Estimates, from a fitted model

For RbY(SO3)2, the room-temperature ML-estimated band gap is 6.49 eV.
For Cu0.97Br0.03N3, the room-temperature ML-estimated band gap is 4.11 eV.
For K2VLiS4, the room-temperature ML-estimated band gap is 2.13 eV.
For CuHgSeCl0.8Br0.2, the room-temperature ML-estimated band gap is 0.87 eV.
For Pb2.44Sn0.56O4, the room-temperature ML-estimated band gap is 2.15 eV.